ML-DFT-r2SCAN gives monoclinic Ag₃ZrGe (space group C2/m, #12) a formation energy of -0.15 eV per atom.